Output of a DFT surrogate (not simulated directly):

ML-r²SCAN+U and PBEsol+U predicts that Sr6Co3GaO12 [Cmc21] has a static relative permittivity of 17.1.